Values estimated by a neural network for possibly hypothetical materials (not calculations):

crystal & space group & method & bulk modulus [GPa] \\
\hline
H4C2Se2N3OF & I-4, #82 & ML-r2SCAN+rVV10 & 17 \\
SrAg2ZnF8 & P-1, #2 & ML-DFT (r2SCAN) & 52 \\
CdThSiO5 & P21/c, #14 & ML-DFT (r2SCAN) & 128 \\
In4Si15Ge2Ir9 & P3m1 & ML-DFT (r2SCAN) & 159 \\
Ti4Bi3O2 & P4/mmm, #123 & ML-DFT (r2SCAN) & 47 \\
Hf3Si3N & Fd-3m, #227 & ML-r2SCAN+rVV10 & 171 \\
YHfGe & P4/nmm, #129 & ML-r2SCAN+rVV10 & 95 \\
InZr2TaO8 & P2/c, #13 & ML-DFT (r2SCAN) & 188 \\